Estimated by a model fitted to DFT

With ML-r²SCAN+rVV10, we obtain for the P4/mmm MnPd(110)/Pnma zirconium monogermanide (001) interface a work of separation (WoS) of 2.9 J m⁻².
With ML-r²SCAN+rVV10, we obtain for the R3̄ Mo₃Te₄(011̄2)/Im3̄m molybdenum(100) interface a work of separation (WoS) of 2.3 J m⁻².
With ML-r²SCAN+rVV10, we obtain for Pnma Ni2Si(100) on P63mc CdS(11-20) (remark: this method failed a lab check: work of separation) a work of separation (WoS) of 1.7 J m⁻².
With ML-r²SCAN+rVV10, we obtain for the P6₃/mmc vanadium aluminum carbide (0001)/Fm3̄m strontium sulfide (100) interface (remark: this method failed a lab check: work of separation) a work of separation (WoS) of 1.3 J m⁻².
With ML-r²SCAN+rVV10, we obtain for the I4/mmm Ba₃In₂O₆(001)/P2₁/c arsenic triselenide (010) interface a work of separation (WoS) of 0.4 J m⁻².
Calculations on the P6₃/mmc chromium aluminum carbide (0001)/Pm3̄m ThRh₃(100) interface with ML-r²SCAN+rVV10 yield a work of separation (WoS) of 5.8 J m⁻².
Calculations on the Pm3̄m ThRh₃(111)/Pm3̄m Ti₃AlN(100) interface with ML-r²SCAN+rVV10 yield a work of separation (WoS) of 3.7 J m⁻².
With ML-r²SCAN+rVV10, we obtain for the Fm3̄m yttrium dihydride (110)/R3̄c sodium nitrate (101̄1) interface (remark: this method failed a lab check: work of separation) a work of separation (WoS) of 1.2 J m⁻².
Calculations on the P6₃/mmc tungsten diboride (0001)/Fm3̄m nickel(111) interface with ML-r²SCAN+rVV10 yield a work of separation (WoS) of 5.4 J m⁻².